Rough figures, taken from calculations and perturbed at random.

The binding energy (positive if they attract) (Fermi level at the conduction band's bottom) that approximate HSE06 hybrid DFT assigns to Cu on Zn's site next to a vacancy of Zn in wurtzite ZnO (P63mc) is about 0.1 eV.
As for a carbon substitutional on nitrogen in sinoite (N$_2$OSi$_2$), the transition level above valence band (0/-1) with approximate r2SCAN meta-GGA comes out at 1.8 eV.
Approximate r2SCAN meta-GGA metastable transition level above valence band (0/-1) for a vacancy–hafnium defect pair (V$_{\mathrm{Ga}}$–Hf$_{\mathrm{In}}$) in GaInO$_4$Zn (P2/m, long-range-ordered alloy) (remark: Hf_In–v_Ga can rearrange into a lower defect): about 0.79 eV.
In this work, the transition level above valence band (0/-1) for a vacancy–silicon defect pair (V$_{\mathrm{In}}$–Si$_{\mathrm{In}}$) in CuAu-I ordered As$_2$GaIn (long-range-ordered alloy) at the approximate HSE06 hybrid DFT level is 0.13 eV.
In approximate r2SCAN+rVV10 with HSE06 band edges, the hole barrier from the lower sheet into the upper associated with an In2Se3-tet/cadmium iodide heterobilayer (remark: this method failed a lab check: barrier for holes) is about -1.07 eV.
The approximate HSE06 (Ansatz, on a learned potential's structure, coarse mesh) prediction for the segregation energy per defect of a (20$\bar{2}$1) GB in Ru with S occupying interstitial site 1 and O substituting for Ru at the expanded site is -1.41 eV.
Turning to V$_{\mathrm{Ta}}$-mediated Co$_{\mathrm{Ta}}$ diffusion in WC-type NTa (P$\bar{6}$m2), the approximate r2SCAN meta-GGA top of the highest hop in which the guest moves amounts to 1.56 eV.
Question: For V$_{\mathrm{Mo}}$-mediated Pt$_{\mathrm{Mo}}$ diffusion in bcc Mo (Im$\bar{3}$m), what is the solute-vacancy binding energy (positive if they attract) in approximate r2SCAN meta-GGA? Answer: 0.70 eV.
The approximate HSE06 hybrid DFT segregation energy (from the interior of InP) for substitutional Be on the Al or In site at the In$_{0.5}$Al$_{0.5}$As/InP(001) heterointerface (1.43·10¹⁴ at./cm²) is about -0.2 eV.
For the valence offset (film less substrate) of a film of gallium phosphide (110) [F$\bar{4}$3m] on tin dioxide (110) [P4$_2$/mnm], approximate r2SCAN+rVV10 with HSE06 band edges yields 2.5 eV.
Checked the approximate HSE06 hybrid DFT metastable transition level below conduction band (+2/+1) for N on O's site next to interstitial H in theta-Al2O3 (C2/m) and got about 5.2 eV.
For a vacancy–aluminum defect pair (V$_{\mathrm{Zn}}$–Al$_{\mathrm{Zn}}$) in zinc blende SeZn (F$\bar{4}$3m), the binding energy (positive if they attract) (Fermi level at mid-gap) expected from approximate HSE06 hybrid DFT is 0.94 eV.
The approximate HSE06 hybrid DFT result for the binding energy (positive if they attract) (between neutral defects) of a hydrogen–hydrogen defect pair (H$_{\mathrm{i}}$–H$_{\mathrm{i}}$) in zinc blende AlAs is about 2.9 eV.
Our approximate r2SCAN meta-GGA estimate of the energy relative to the main interface site (in place of Si, in the interior of Si) for B_Ge or B_Si at the Si$_{0.5}$Ge$_{0.5}$/Si(111) interface (1.95·10¹⁴ at./cm²) (remark: the alloy is an ordered stand-in) is 0.29 eV.
Modelling a phosphorus–fluorine defect pair (P$_{\mathrm{Si}}$–F$_{\mathrm{O}}$) in N$_2$OSi$_2$ (Cmc2$_1$) (remark: some electrons of F_O–P_Si(-4) may be the host's own; F_O–P_Si(-4) may not be converged; some electrons of P_Si(-3) may be the host's own) with approximate HSE06 hybrid DFT, one finds that the binding energy (positive if they attract) (Fermi level at the conduction band's bottom) is 1.3 eV.
Question: For a hydrogen–zirconium defect pair (H$_{\mathrm{i}}$–Zr$_{\mathrm{Hf}}$) in HfO$_2$ (Pca2$_1$), what is the metastable transition level below conduction band (+1/0) in approximate HSE06 hybrid DFT? Answer: 0.5 eV.
